A fitted model's guesses for possibly hypothetical materials (not first-principles results).

Task: estimate the ML-r2SCAN meta-GGA result for TmZnTl [P63/mmc].
Answer: Debye temperature 240 K

Q: What does ML-r2SCAN meta-GGA give for MgZrRuO [Imm2]?
A: The Debye temperature is 481 K.

Q: What does ML-r2SCAN meta-GGA give for V2NiCu3Ga4 [P4mm]?
A: The Debye temperature is 398 K.

Task: estimate the ML-r2SCAN meta-GGA result for K4PbO4 [Cmcm].
Answer: Debye temperature 242 K

Q: What does ML-r2SCAN meta-GGA give for SrYAl [P-6m2]?
A: The Debye temperature is 272 K.

Q: What does ML-r2SCAN meta-GGA give for Rh5Au4In [P4/mmm]?
A: The Debye temperature is 250 K.

Task: estimate the ML-r2SCAN meta-GGA result for Ga2Al [Cmcm].
Answer: Debye temperature 218 K

Q: What does ML-r2SCAN meta-GGA give for YNi2Al2Ge [P4/mmm]?
A: The Debye temperature is 434 K.